# A fitted model's guesses (not simulated directly)

## tetragonal MnRh5Zn2 (I4/mmm)
ML-DFT (r2SCAN) results
estimated VBM–CBM gap: 0.0 eV

## TiPdGe on a CdZnTe2 (001) substrate
ML-DFT (r2SCAN) results
specific interfacial energy: 0.8 J m⁻²

## RbAu (F-43m)
ML-DFT (r2SCAN) results
estimated VBM–CBM gap: 2.7 eV

## tetragonal Al2SiTe (I-42d)
ML-r2SCAN+rVV10 results
r2SCAN-BTE orientationally averaged lattice thermal conductivity at room temperature in the isotopically pure limit: 17 W/m-K

## Fe73Ca12Ge15 amorphous alloy
ML-DFT (r2SCAN) results
remark: a learned potential made the glass
ρ: 6.3 g/cm^3

## orthorhombic B4Ir4NiRh3Zr4 (Imm2)
ML-r2SCAN, quasi-harmonic to first order results
direction-averaged linear expansion coefficient αL(300 K) computed with the r2SCAN functional: 7 ×10⁻⁶ K⁻¹

## Cu2InGaTe2Se2 (C2), N on Se's site
ML-r2SCAN+rVV10 with HSE06 band edges results
remark: further charges may be stable
(−/0) acceptor level above the valence band: 0.0 eV

## amorphous SiO2/HfO2 stack with an oxide layer whose cations are 50% molybdenum and 50% sodium
ML-DFT (r2SCAN) results
remark: a learned potential made the glass; this method failed a lab check; the HfO2 is largely crystalline
Vt shift: -1.09 V

## hexagonal SnO (tin(II) oxide) (P63mc)
ML-DFT (r2SCAN) results
electronic dielectric constant: 6.0

## tetragonal BInPdRh2 (P4/mmm)
ML-hybrid DFT (HSE06) results
estimated VBM–CBM gap: 0.0 eV

## In0.5625Ga0.4375As0.3125P0.6875/InxAl1−xP (x = 0.5) heterostructure, pseudomorphic on In0.375Ga0.625P(001)
ML-HSE06 + spin-orbit coupling results
remark: this method failed a lab check
VBO (In0.5625Ga0.4375As0.3125P0.6875 − In0.5Al0.5P): 0.6 eV

## Zn2GaCo4Ag2S12 (P-62m)
ML-DFT (r2SCAN) results
ωp: 1.6 eV

## rhombohedral H6MnPa (R-3m)
ML-DFT (r2SCAN) results
hole effective mass: 3.2 m_e

## Fm-3m SrS(100) on Cc BiScO3(010)
ML-r2SCAN+rVV10 results
remark: this method failed a lab check
work per unit area to separate the interface into two free surfaces: 0.9 J m⁻²

## amorphous 42.1SnO2–40.9ZnO–12.3Ga2O3–4.7Al2O3 (mol%)
ML-r2SCAN+rVV10 results
remark: a learned potential made the glass
formation energy per atom: -1.9 eV per atom

## cubic InMnRu2 (Fm-3m)
ML-DFT (PBEsol) results
intrinsic resistivity at 300 K: 40 μΩ cm